Machine-learning estimates, not calculations

crystal	functional	work per unit area to separate the interface into two free surfaces [J m⁻²]
MgTe2 (110) (Pa-3) on a SrGd2O4 (001) (Pnma) substrate	estimated r²SCAN+rVV10	0.68
BiF3 (101) (Pnma) on a MoO3 (100) (Pnma) substrate	estimated r²SCAN+rVV10	0.18